Machine-learning estimates, not calculations

According to estimated r2SCAN+rVV10, the TiTe2(0001)/Ca2PI(0001) interface (remark: this method failed a lab check: work of separation) has a work of separation of 0.14 J/m².